## Cr2Zn2MnSc4B6 [#25]
ML-r2SCAN results
bulk resistivity × electron mean free path: 27.5 ×10⁻¹⁶ Ω m²

## MnTm2Ge4 [#63]
ML-r2SCAN results
bulk resistivity × electron mean free path: 26.8 ×10⁻¹⁶ Ω m²